Estimates, from a fitted model

For each compound: ML-estimated Debye temperature [K]; ML-estimated Young modulus [GPa]; ML-estimated mean atomic volume [Å³]; ML-estimated temperature of fusion [kelvin]; ML-estimated formation enthalpy [eV/atom]
Ce2GeZn5 272 107 20.3 1352 -0.52
La5Sm3 150 42.5 35.5 1218 -0.05
Ni2Te2Pt 223 93 18.03 1240 -0.28
tetragonal BaB3Pt (I4mm) 386 191 14.41 1827 -0.44
BaNiSnAs2 231 73 23.9 1270 -0.69
LaSi2Ir3 376 270 16.57 2333 -0.9
orthorhombic BeAs2 (Pnnm) 415 120 18.98 1271 -0.25
EuBi2 140 49.2 31.8 1130 -0.75